# Machine-learning estimates for possibly hypothetical materials

Within ML-r2SCAN+rVV10 with HSE06 band edges, a Te substitutional on I (Te$_\text{I}$) in monoclinic ZrI$_{2}$ (zirconium diiodide) (P2$_{1}$/m) (under the most favorable growth conditions for the defect) (remark: further charges may be stable) is found to have a formation energy for E$_{F}$ in the middle of the band gap of 0.40 eV.
Within ML-r2SCAN+rVV10 with HSE06 band edges, a film of LaRh$_{2}$ (110) [Fd$\bar{3}$m] on SnSe$_{2}$ (0001) [P$\bar{3}$m1] (remark: this method failed a lab check) is found to have an n-type Schottky barrier height of 0.17 eV.